Provenance: each value below was estimated by a machine-learned model emulating the named method, and none was calculated or measured. Some random noise has been added.

Within the ML-predicted HSE06 approximation, the binding energy E$_{b}$ (neutral pair from neutral constituents, isolated defects minus complex) for a nearest-neighbor V$_\text{O}$–S$_\text{O}$ pair in m-hafnium(IV) oxide takes the value 1.1 eV.
As for the Cu–Au complex (Cu_i–Au_Sn) in α-SnO (P4/nmm, tetragonal), the complex binding energy (neutral pair from neutral constituents, positive if bound) with ML-predicted HSE06 comes out at about 0.69 eV.
According to ML-predicted HSE06, the pair binding energy (positive if bound) for neutral pair from neutral constituents for the Mnᵢ–Nb_Al pair in corundum (aluminum oxide) equals about 1.64 eV.
Next is a vacancy–selenium defect pair (V_{O}–Se_{O}) in wurtzite zinc(II) oxide (P63mc), where ML-predicted HSE06 puts the binding energy for neutral defects (energy released on pairing) at 0.12 eV.
Property: pair binding energy (energy cost of separating the pair) for neutral pair from neutral constituents; system: the vacancy-Ta pair (V_O–Ta_i) in antiferrodistortive SrTiO3; ML-predicted HSE06 value: 1.6 eV.
For reference, the ML-predicted HSE06 binding energy for neutral pair from neutral constituents (isolated defects minus complex) for the (Auᵢ + Nᵢ) complex in rutile titanium(IV) oxide is about 1.18 eV.
For C on Ga's site next to Sb on O's site in β-Ga2O3 (C2/m), ML-predicted HSE06 gives the pairing energy (positive means attraction) for neutral pair from neutral constituents as 1.5 eV.
We report the ML-predicted HSE06 binding energy (positive if they attract) (between neutral defects) for a Sc(i)-V(B) pair in cubic boron monoarsenide (F-43m) as about 3.42 eV.
When the S(i)–Fe(Si) pair in tetragonal HfSiO4 (hafnium orthosilicate) (I41/amd, No. 141) is treated with ML-predicted HSE06, the binding energy of the complex (isolated defects minus complex) for neutral pair from neutral constituents is 3.2 eV.
ML-predicted HSE06 puts the binding energy of the complex for neutral pair from neutral constituents (positive = bound) for P on Se's site next to interstitial Au in zinc-blende ZnSe (F-43m) at about 1.3 eV.
Question: For the P_O–Br_O pair in bixbyite indium oxide, what is the binding energy (positive if they attract) (between neutral defects) in ML-predicted HSE06? Answer: 0.7 eV.
If ML-predicted HSE06 is used for a single tungsten adatom as a nearest neighbour of the Sc_Te substitutional defect in ML MoTe₂, the resulting defect binding energy (pair and separate parts all uncharged, positive means bound) is about 1.46 eV.
Going by ML-predicted HSE06, the binding energy for neutral pair from neutral constituents (energy released on pairing) for interstitial Ru next to interstitial Zn in C (Fd-3m) should be 4.3 eV.
